* cubic Laves phase NdMg2 (100) deposited on orthorhombic BaAu2P4 (001): ML-r2SCAN+rVV10 (remark: this method failed a lab check) ideal work of separation (W_sep) 2.6 J/m^2